# Values estimated by a neural network (not first-principles results)

tetragonal BaSc₅Ga₄ (space group P4/mmm)
functional: ML-r²SCAN
compression modulus: 57 GPa

tetragonal La₃Sr₄ (space group I4/mmm)
functional: ML-r²SCAN
ΔEf: 0.06 eV atom⁻¹

monoclinic Re₆SiAt₁₀NCl₉ (space group P2₁/m)
functional: ML-r²SCAN
shear modulus μ: 5.3 GPa

Mo3Si on H-terminated diamond(001)
functional: ML-r2SCAN with HSE06 band edges
remark: this method failed a lab check
n-type Schottky barrier height: 4.89 eV

HCu2TaTe4 (space group Ama2)
functional: ML-HSE
high-frequency dielectric constant ε∞: 7.53

La3Zn22 (space group I41/amd)
functional: ML-r²SCAN
predicted band gap Eg: 0.00 eV

Ca2Rh3Al (space group R-3m)
functional: ML-r²SCAN
compression modulus: 116 GPa

Mo3(PO4)4 (space group P21/c)
functional: ML-r2SCAN+U
remark: without LO-TO splitting
top zone-centre optical mode: 1256 1/cm

(20-21) hexagonal CeS surface (space group P6₃/mmc)
functional: ML-r2SCAN+rVV10
electron work function: 2.81 eV

orthorhombic Sc₂Pd₂Si₃ (space group Cmcm)
functional: ML-r²SCAN
plasma frequency: 2.46 eV

C13H21NO4S (space group C2), at 300 K
functional: ML-r²SCAN
phonon thermal conductivity of the isotopically pure crystal: 1.32 W/mK

Sr6Li6Si3PbSe16 (space group P4/nmm)
functional: ML-HSE
predicted band gap Eg: 2.72 eV